Estimated by a model fitted to DFT

compound	functional	remark	work of separation [J/m^2]
tetragonal HfH₂(101) on top of orthorhombic RuP₂(010)	estimated r2SCAN+rVV10	this method failed a lab check: work of separation	2.55
PdSi(111) covered by W(110)	estimated r2SCAN+rVV10	this method has passed no lab check, and failed one on pairs that react	4.24
rhombohedral RbTmO₂(101̄4) on top of cubic Cu₃VS₄(110)	estimated r2SCAN+rVV10	-	1.01
NaCl-type ThP(100) on top of orthorhombic PdP₂O₆(010)	estimated r2SCAN+rVV10	this method failed a lab check: work of separation	1.53